* YZrSbO6 (P-31c), F on O's site: ML-HSE (remark: further charges may be stable) (+/0) level relative to the valence band maximum 4.26 eV
* tetragonal Sn2TmLi (P-4m2): ML-r²SCAN heat of formation -0.51 eV/atom